- amorphous Si53Ta22La20Al5 oxide: ML-r²SCAN (remark: a learned potential made the glass) estimated E_gap (incl. tail states) 4.12 eV
- amorphous Si0.83La0.11Sc0.06O1.64N0.18: ML-r²SCAN (remark: a learned potential made the glass) estimated E_gap (incl. tail states) 3.75 eV
- amorphous Ge56S34Ga5As5: ML-r2SCAN+D3 (remark: a learned potential made the glass) estimated band gap (tail states excluded) 1.37 eV
- amorphous Al0.64Si0.36O0.97N0.48: ML-r²SCAN (remark: a learned potential made the glass) estimated E_gap (incl. tail states) 3.35 eV
- amorphous MgO-Al2O3-Ta2O5 (molar ratio 65.8:25.5:8.7): ML-HSE (remark: a learned potential made the glass) estimated E_gap (incl. tail states) 5.03 eV
- amorphous Se41Ge36Te12Ga11: ML-HSE (remark: a learned potential made the glass) estimated band gap (tail states excluded) 1.80 eV
- amorphous Al0.61Ga0.34Y0.05O1.09N0.27: ML-HSE (remark: a learned potential made the glass) estimated E_gap (incl. tail states) 3.84 eV
- amorphous SrO-SiO2-Al2O3 (molar ratio 56.4:41:2.6): ML-HSE (remark: a learned potential made the glass) estimated E_gap (incl. tail states) 5.13 eV